These calculated values have been blurred a little, so none is exact

## 4H-silicon carbide, (N_C + S_C) complex
approximate HSE06 results
transition level above valence band (+1/0): 2.72 eV

## sinoite (disilicon dinitride oxide), (O_N + V_N) complex
approximate HSE06 results
transition level above valence band (-1/-2): 5.83 eV

## gallium nitride (GaN), (Li_Ga + Mn_Ga) complex
approximate HSE06 results
binding energy (positive if they attract) (Li_Ga(-1) + Mn_Ga(0) → Li_Ga–Mn_Ga(-1)): 1.17 eV

## bixbyite yttrium oxide, Ru_i migration, doubly positive
approximate HSE06 results
remark: At the highest saddle the closed shell isn't the lowest electronic state; If the spin changes on the way, to 2 unpaired electrons, the barrier in r2SCAN could be as low as 3.00 eV; If the spin changes on the way, to 2 unpaired electrons, the barrier in HSE06 could be as low as 3.08 eV; If the spin changes on the way, to 4 unpaired electrons, the barrier in r2SCAN in the smaller cell could be as low as 3.35 eV
migration barrier (in all three dimensions): 3.82 eV

## silicon (Si), (S_Si + O_i) complex
approximate HSE06 results
transition level above valence band (+1/0): 0.69 eV

## β-Ga2O3 in C2/m, Al on Ga's site next to N on O's site
approximate HSE06 results
remark: Al_Ga–N_O(+4) has rearranged away from the named sites; the host may rearrange around Al_Ga–N_O(+4)
binding energy (positive if they attract) (Al_Ga(0) + N_O(+4) → Al_Ga–N_O(+4)): 0.32 eV

## 2H-MoS2 in P63/mmc, N on S's site next to Ta on Mo's site
approximate HSE06 results
binding energy (positive if they attract) (N_S(-1) + Ta_Mo(-1) → N_S–Ta_Mo(-2)): -0.54 eV

## monoclinic zirconia, (Ca_Zr + Cl_O) complex
approximate HSE06 results
remark: the host may rearrange around Ca_Zr–Cl_O(+1)
transition level above valence band (+1/-1): 0.94 eV

## ferroelectric orthorhombic hafnium oxide, (H_i + H_i) complex
approximate HSE06 results
transition level above valence band (+2/0): 4.02 eV

## ordered zinc-blende In0.5Ga0.5As, H_i migration, singly positive
approximate r2SCAN results
migration barrier (along [0 1 0]): 0.45 eV

## TiO2 in I41/amd, He migration by the interstitial mechanism, anatase, charge 0
approximate r2SCAN results
migration barrier (in all three dimensions): 0.07 eV

## gallium arsenide (GaAs), vacancy-assisted diffusion of substitutional zirconium on gallium sites, doubly negative
approximate r2SCAN results
migration barrier (in all three dimensions): 2.3 eV

## α-quartz silica, (Al_Si + As_Si) complex
approximate HSE06 results
binding energy (positive if they attract) (between neutral defects): 4.27 eV

## wurtzite AlN in P63mc, Y on Al's site next to interstitial N
approximate HSE06 results
transition level above valence band (0/-1): 2.06 eV

## C in Fd-3m, interstitial C
approximate HSE06 results
transition level above valence band (+1/0): 1.66 eV

## La2O3 in P-3m1, Ti migration by the interstitial mechanism, hexagonal, charge +2, unpaired electrons: 2
approximate r2SCAN results
remark: The lowest form's or the saddle's largest moves, in the smaller cell and then in HSE06, add up to over 0.8 Å, so HSE06's value is less sure
migration barrier (within the (0 0 1) plane): 1.35 eV

## ordered Hf0.5Zr0.5O2 in Pc, (F_O + Sr_Hf) complex, compositionally ordered alloy
approximate HSE06 results
binding energy (positive if they attract) (F_O(+1) + Sr_Hf(-2) → F_O–Sr_Hf(-1)): 0.48 eV

## tetragonal SrTiO3 in I4/mcm, La on Sr's site next to Nb on Ti's site
approximate HSE06 results
remark: sensitive to the host's soft mode; the perfect host can distort, which the reference lacks
binding energy (positive if they attract) (between neutral defects): -0.33 eV

## rutile germanium dioxide in P4_2/mnm, (F_O + V_O) complex
approximate HSE06 results
remark: at or just beyond a band edge in HSE06
transition level above valence band (0/-1): 3.7 eV

## alpha-alumina, (Cl_O + Ga_Al) complex
approximate HSE06 results
binding energy (positive if they attract) (Cl_O(+1) + Ga_Al(+1) → Cl_O–Ga_Al(+2)): -0.17 eV

## zinc-blende boron nitride, Co_i migration, net charge 0, unpaired electrons: 1
approximate HSE06 results
migration barrier (in all three dimensions): 1.18 eV

## magnesium oxide (MgO), (Ga_Mg + Li_Mg) complex
approximate HSE06 results
binding energy (positive if they attract) (Fermi level at mid-gap): 0.63 eV

## aluminum arsenide (AlAs), (C_As + O_As) complex
approximate HSE06 results
binding energy (positive if they attract) (between neutral defects): 2.27 eV

## zircon-type hafnium silicate, Cu_i migration, doubly positive, unpaired electrons: 1
approximate HSE06 results
migration barrier (along [0 0 1]): 0.63 eV

## zinc-blende Si0.5Ge0.5, (P_Ge + H_i) complex, compositionally ordered alloy
approximate HSE06 results
binding energy (positive if they attract) (P_Ge(+1) + H_i(-1) → P_Ge–H_i(0)): 0.76 eV

## zinc oxide (ZnO), Mg_i migration, doubly positive
approximate HSE06 results
migration barrier (within the (0 0 1) plane): 0.98 eV